Surrogate-model predictions

Task: estimate the ML-estimated r²SCAN result for diffusion of Si-site Ag via Si vacancies in Si (-1 charge state).
Answer: migration barrier 1.69 eV